A Nb_Si center in AsP₃Si₂Zn₂ in C2 was studied in ML-DD-RSH-CAM (remark: further charges may be stable), where its trap level E_t − E_v (+/0) equals 0.54 eV.
Mg on O's site in MgZnBeO3 in Cc was studied in ML-r2SCAN with HSE06 band edges (remark: further charges may be stable), where its trap level E_t − E_v (+/0) equals 3.73 eV.
A C_S center in terbium(III) sulfide in Pnma was studied in ML-DD-RSH-CAM (remark: further charges may be stable; 4f levels left out), where its trap level E_t − E_v (+/0) equals 1.06 eV.
A Beᵢ center in antifluorite Be₂Si was studied in ML-r2SCAN with HSE06 band edges (remark: further charges may be stable), where its trap level E_t − E_v (+/0) equals 0.50 eV.
Within ML-HSE06 hybrid DFT, a F_O center in O₄WZn₂ in C2/c (remark: further charges may be stable) is found to have a trap level E_t − E_v (+/0) of 0.85 eV.
Within ML-DD-RSH-CAM, a H_N center in H₂NP in Cmc2₁ (remark: further charges may be stable) is found to have a trap level E_t − E_v (+/0) of 1.93 eV.
A P_Si center in silicon carbide in P3m1 was studied in ML-r2SCAN with HSE06 band edges (remark: further charges may be stable), where its trap level E_t − E_v (+/0) equals 2.72 eV.
A Cl_F center in hexagonal tungsten bronze-type aluminum fluoride was studied in ML-r2SCAN with HSE06 band edges (remark: further charges may be stable), where its trap level E_t − E_v (+/0) equals 2.30 eV.
O vacancy in SrZrO3 in Pnma was studied in ML-DD-RSH-CAM (remark: further charges may be stable), where its trap level E_t − E_v (+/0) equals 5.47 eV.
Within ML-HSE06 hybrid DFT, a Ni_Cu center in Al₃As₂CuSe₂ in P4̄m2 (remark: further charges may be stable) is found to have a trap level E_t − E_v (+/0) of 0.63 eV.
Within ML-r2SCAN with HSE06 band edges, a V_O center in Ho₃O₆Sc in Ia3̄ (remark: further charges may be stable; 4f levels left out) is found to have a trap level E_t − E_v (+/0) of 4.10 eV.
A Rbᵢ center in Br₈Fe₂RbTl in Ama2 was studied in ML-r2SCAN+rVV10 with HSE06 band edges (remark: further charges may be stable), where its trap level E_t − E_v (+/0) equals 2.38 eV.
A V_Ge center in Ag₂BaGeTe₄ in P3₁21 was studied in ML-HSE06 hybrid DFT (remark: further charges may be stable), where its trap level E_t − E_v (+/0) equals 0.30 eV.
Within ML-DD-RSH-CAM, a Nb_Hf center in Hf₃S₈Zr in R3̄m (remark: further charges may be stable) is found to have a trap level E_t − E_v (+/0) of 1.04 eV.
A Taᵢ center in aluminum tantalate in P2/c was studied in ML-HSE06 hybrid DFT (remark: further charges may be stable), where its trap level E_t − E_v (+/0) equals 4.40 eV.
Si on Mg's site in Mg2Be2Si2HgAs6 in P1 was studied in ML-HSE06 hybrid DFT (remark: further charges may be stable), where its trap level E_t − E_v (+/0) equals 1.21 eV.